Surrogate-model predictions

ML-predicted HSE06 run on diamond cubic elemental silicon in Fd3̄m, complex of the vacancy and vanadium at an interstitial site finished: E_b (E_F at midgap, > 0 is attractive) = 2.65 eV
ML-predicted HSE06 run on polar orthorhombic HfO2, F_i-K_i pair finished: complex binding energy, F_i(-1) + K_i(+1) → F_i–K_i(0) = 0.57 eV
ML-HSE06 run on monoclinic ZrO2 in P21/c, Zn on Zr's site next to interstitial Na finished: charge-conserving binding energy for Zn_Zr(0) + Na_i(+1) → Zn_Zr–Na_i(+1) = 0.77 eV
ML-predicted HSE06 run on α-Al2O3, Hf_Al-Na_i complex finished: binding energy (Fermi level at the conduction band's bottom) = 1.65 eV
ML-HSE06 run on β-Ga2O3, Te-on-O substitution and a single O vacancy side by side finished: Fermi-level-dependent binding energy at mid-gap = 1.03 eV